Estimates, from a fitted model

Columns: ML-estimated S-wave velocity [m/s]; ML-estimated formation enthalpy [eV/atom]
HfIrSn is 2157 -0.83
AlBS<sub>3</sub> (space group R-3c) is 4024 -0.90
Mo2Nb is 2652 -0.04
Bi0.3Ho1.7Te3 is 1888 -1.30
BeAlGaO<sub>4</sub> (beryllium aluminum gallium oxide) is 5205 -2.98
Sc<sub>2</sub>AlSi<sub>0.6</sub>N<sub>0.4</sub> is 4739 -0.98
Be<sub>0.4</sub>Cu<sub>0.6</sub> intermetallic is 2989 -0.08
Cr<sub>2</sub>NC (space group P6<sub>3</sub>/mmc) is 5044 -0.39
Ba<sub>3</sub>Cr<sub>2</sub>(SiS<sub>4</sub>)<sub>3</sub> is 2408 -1.44
NiZnO (nickel zinc oxide) is 2745 -1.05
K<sub>8</sub>Zn<sub>16.96</sub>Cu<sub>1.04</sub>Sb<sub>28</sub> (potassium zinc copper antimonide) is 1951 -0.24
Mg3Bi2C3O12 is 2841 -2.00
LuCr<sub>0.97</sub>Co<sub>0.03</sub>Sb (lutetium chromium cobalt antimonide) is 2184 -0.59
Li<sub>2</sub>Cd<sub>3</sub>SiAs<sub>4</sub> is 2329 -0.40
InFe2N is 2718 -0.08
CrRh2 is 3447 -0.09
BS3Sc is 3392 -1.33
Ag<sub>2</sub>Ga<sub>0.03</sub>Ge<sub>0.97</sub>S<sub>3</sub> is 1734 -0.30
Eu<sub>0.92</sub>Ni<sub>4</sub>Sb<sub>10.39</sub>Sn<sub>1.61</sub> (space group Im-3) is 2343 -0.32
Mg<sub>2</sub>SiGeP<sub>4</sub> is 3519 -0.48
Cr<sub>4</sub>S<sub>3</sub> (chromium sulfide) is 3093 -0.67
NaCr<sub>3</sub>Tl<sub>2</sub>I<sub>12</sub> (sodium chromium thallium iodide) is 1244 -0.66
Co<sub>2</sub>CS (space group P6<sub>3</sub>/mmc) is 3450 -0.12
CaBe<sub>2</sub>Sb<sub>2</sub> (calcium beryllium antimonide) is 2715 -0.43